Estimates for ideal, clean interfaces

With ML-estimated r2SCAN+rVV10, we obtain for Pt2B(0001) [P6_3/mmc] on a CrB(010) [Cmcm] substrate a work of separation of 4.06 J/m². With ML-estimated r2SCAN+rVV10, we obtain for Pt(111) on NbB(111) (CrB structure) (remark: this method has passed no lab check, and failed one on pairs that react) a work of separation of 4.94 J/m². With ML-estimated r2SCAN+rVV10, we obtain for P4/nmm CuMnAs(001) on P63/mmc Ru(10-11) a work of separation of 4.35 J/m². With ML-estimated r2SCAN+rVV10, we obtain for Co2MnSi(111) [Fm-3m] on a VH2(111) [Fm-3m] substrate a work of separation of 3.32 J/m². Calculations on ZrH2(101) [I4/mmm] on a Pb(100) [Fm-3m] substrate with ML-estimated r2SCAN+rVV10 yield a work of separation of 1.25 J/m². With ML-estimated r2SCAN+rVV10, we obtain for PrPt2(111) [Fd-3m] on a Bi2Se3(0001) [R-3m] substrate (remark: this method failed a lab check: work of separation) a work of separation of 1.81 J/m². With ML-estimated r2SCAN+rVV10, we obtain for Fm-3m YSe(100) on Fm-3m NaCl(100) (remark: this method failed a lab check: work of separation) a work of separation of 0.61 J/m². With ML-estimated r2SCAN+rVV10, we obtain for MgWO4(110) [P2/c] on a Ca4Bi2O(001) [I4/mmm] substrate a work of separation of 0.61 J/m². With ML-estimated r2SCAN+rVV10, we obtain for Pnma NiGe(101) on R-3m Pt2Te3(0001) a work of separation of 1.29 J/m². With ML-estimated r2SCAN+rVV10, we obtain for Pm-3m LaPb3(110) on Pnnm RuP2(010) (remark: this method failed a lab check: work of separation) a work of separation of 1.88 J/m². With ML-estimated r2SCAN+rVV10, we obtain for Im-3m W(110) on Fm-3m LaBi(100) a work of separation of 2.23 J/m². With ML-estimated r2SCAN+rVV10, we obtain for Pm-3m Cu3Au(100) on P63/mmc TiSe(10-10) a work of separation of 1.72 J/m². Calculations on Pt(100) [Fm-3m] on an YScO3(001) [Pnma] substrate with ML-estimated r2SCAN+rVV10 (remark: this method failed a lab check: work of separation) yield a work of separation of 1.98 J/m². With ML-estimated r2SCAN+rVV10, we obtain for Cu3Ge(100) [Pmmn] on a Mo2N(101) [I4_1/amd] substrate a work of separation of 3.84 J/m². With ML-estimated r2SCAN+rVV10, we obtain for SnS2(0001) [P-3m1] on a Ga2O3(0001) [R-3c] substrate a work of separation of 0.34 J/m². With ML-estimated r2SCAN+rVV10, we obtain for CsCl(110) [Pm-3m] on a SiGe(110) [F-43m] substrate a work of separation of 0.31 J/m².